Estimated by a model fitted to DFT

1. 3C-SiC [F-43m, No. 216], Sn-on-C substitution adjacent to a Ti-on-C substitution (Sn_{C}–Ti_{C}): estimated DFT-HSE06 binding energy E_b for Fermi level at the conduction band minimum (positive = bound) 0.15 eV